Compound, Symmetry, Functional, Result
NbCr2Mo3, Cmmm, ML-r²SCAN, shear modulus 97 GPa
Cu(111) on YTaO4(010) (M′-fergusonite structure), -, ML-r2SCAN+rVV10 with HSE06 band edges, Φ_Bn 1.2 eV